Estimates for ideal, clean interfaces

Within estimated r2SCAN+rVV10, orthorhombic silver metasilicate (010) covered by tetragonal tantalum dioxide (110) (remark: this method failed a lab check: work of separation) is found to have a work per unit area to separate the interface into two free surfaces of 1.66 J/m^2.

Within estimated r2SCAN+rVV10, hexagonal cadmium selenide (11-20) covered by cubic TmAu(110) (remark: this method failed a lab check: work of separation) is found to have a work per unit area to separate the interface into two free surfaces of 1.43 J/m^2.

tetragonal tantalum phosphide (101) covered by P-Ti3AlC(111) was studied in estimated r2SCAN+rVV10, where its work per unit area to separate the interface into two free surfaces equals 3.93 J/m^2.

cubic calcium(100) covered by body-centered cubic sodium(100) was studied in estimated r2SCAN+rVV10, where its work per unit area to separate the interface into two free surfaces equals 0.57 J/m^2.

Within estimated r2SCAN+rVV10, B1 lithium fluoride (100) covered by monoclinic Bi2In4S9(100) is found to have a work per unit area to separate the interface into two free surfaces of 0.17 J/m^2.

Within estimated r2SCAN+rVV10, Pm-3m TmAu(111) on P63/mmc V2AlC(0001) is found to have a work per unit area to separate the interface into two free surfaces of 3.21 J/m^2.

Within estimated r2SCAN+rVV10, rhombohedral cadmium chloride (0001) covered by tetragonal silver gallium selenide (110) is found to have a work per unit area to separate the interface into two free surfaces of 0.17 J/m^2.

Within estimated r2SCAN+rVV10, I4/mmm In(110) on Im-3m V(110) is found to have a work per unit area to separate the interface into two free surfaces of 2.7 J/m^2.

Within estimated r2SCAN+rVV10, cubic gallium arsenide (110) covered by cubic ruthenium aluminide (110) (remark: this method failed a lab check: work of separation) is found to have a work per unit area to separate the interface into two free surfaces of 2.22 J/m^2.

CsCl-type TiTc(110) covered by fcc copper(111) was studied in estimated r2SCAN+rVV10, where its work per unit area to separate the interface into two free surfaces equals 3.95 J/m^2.

tetragonal cadmium diarsenide (100) covered by monoclinic Zn3Mo2O9(001) was studied in estimated r2SCAN+rVV10, where its work per unit area to separate the interface into two free surfaces equals 0.53 J/m^2.

Within estimated r2SCAN+rVV10, γ-Ca2GeO4(101) covered by tetragonal Ta4N5(100) (remark: this method failed a lab check: work of separation) is found to have a work per unit area to separate the interface into two free surfaces of 1.62 J/m^2.